Surrogate-model predictions for known or invented materials:

## Zn17Mg2La12Sr6 (C2221)
ML-r2SCAN results
unscreened plasma energy of free electrons: 2.08 eV

## In2CdTe2Se2 (C2), at a temperature of 300 K
ML-r²SCAN+rVV10 results
lattice thermal diffusivity: 2.40 mm²/s